crystal  space group  functional  mean linear thermal expansion at 300 K [ppm/K]
sodium indium sulfide (NaInS2)  I-42d, No. 122  ML-r²SCAN  10.7